Estimates, from a fitted model

# ML-estimated volume per atom V₀ [Å^3]; ML-estimated heat of formation [eV/atom]
Ce2U2Te9: 30.3, -1.2
Li8UFeTe2O14: 10.36, -2.2
As2GaKS10U: 25.9, -0.73
I9LiNp2: 38.5, -1.2
U2V2H2CO14: 14.08, -2.4
BiCl13TeThZr2: 29.8, -1.8
Sr3FePo4: 35.6, -1.2
P4Ru4U: 14.85, -0.77